The following values are all machine-learning estimates of the named functional's results, rather than calculations or measurements. Some random noise has been added.

For the CoAl(110)/B-terminated ScB2(0001) (aluminium diboride type) junction incorporating N at an areal density of 5.9 nm^-2 (remark: this method has passed no lab check, and failed one on pairs that react), estimated r2SCAN+rVV10 gives the interfacial work of separation as 2.14 J m-2.
Estimated r²SCAN predicts the impurity-modified work of separation for the interface between Pt(001) and SrHfO3(001) (orthorhombic perovskite type) containing 0.83 ML of C (remark: not checked against measurements) to be 1.54 J m-2.
Density functional theory with estimated r2SCAN+rVV10 puts the relaxed work of adhesion for the W(110)-on-Al2SiO5(001) (andalusite type) interface carrying F at 9.8 atoms per nm² (remark: this method failed a lab check: a work of adhesion's change between two substrates) at 1.5 J m-2.
For Sr-terminated SrMoO3(001) (cubic perovskite type) coated with In(101), with 11.5 O atoms per square nanometre at the boundary (remark: not checked against measurements), we find the estimated r²SCAN work of separation (relaxed separated slabs minus the joined interface, per unit area, with the impurity on its preferred side) to be about 1.5 J m-2.
The relaxed separation work obtained with estimated r2SCAN+rVV10 for an overlayer of Co(0001) on TiC(110) (rock salt type) with Al at a coverage of 2/3 ML at the buried interface (remark: this method has passed no lab check, and failed one on pairs that react) is 3.17 J m-2.
In this work, the relaxed work of separation (cost per unit area of detaching the film, with the impurity on the more favourable face) for an overlayer of Zn(0001) on SrMoO4(001) (scheelite type) with 9.2 B atoms per square nanometre at the buried interface (remark: this method failed a lab check: a work of adhesion's change between two substrates) at the estimated r2SCAN+rVV10 level is 0.5 J m-2.
With estimated r²SCAN, the impurity-modified work of separation for Ga(010) in contact with Ta-terminated TaN(10-11) (tungsten carbide structure) across an interface containing 0.90 ML of O (remark: not checked against measurements) is about 0.8 J m-2.
Going by estimated r2SCAN+rVV10, the impurity-modified work of separation for Nb-terminated NbB2(0001) (aluminium diboride type) coated with Be(0001), with Ti impurities at 1.0e15 cm⁻² at the boundary (remark: this method has passed no lab check, and failed one on pairs that react) should be about 3.6 J m-2.
Evaluating the relaxed interfacial work of separation for a layer of Sn(100) on a substrate of CeO2(111) (fluorite type) with B at 0.83 monolayer coverage sandwiched between them (remark: this method failed a lab check: a work of adhesion's change between two substrates) with estimated r2SCAN+rVV10 gives about 0.81 J m-2.
